Estimates, from a fitted model

# ML-estimated highest zone-center phonon frequency [wavenumbers]; ML-estimated ΔH_f [eV/atom]
As₁₂Os₄Yb (Im3̄, #204) 300 -0.39
BaZr₃O 360 -1.28
SrZrSi₃O₉ (P6̄c2, #188) 1100 -3.35
CdCSe2O6 1200 -1.12
B₃H₁₂La 2600 -0.25
CeEr₃S₆ 330 -2.35
BaSe₄O₄ 670 -1.21
Nd0.53TiFeBi0.47PbO6 730 -2.31
Zr(WSe₄)₂ 350 -0.55
RbAg(CN)₂ 2200 0.04
Nd₂PbCoO₆ (P2₁/c, #14) 600 -2.47
Ti2Tl2CuS6 410 -1.00
AlH2 1900 0.00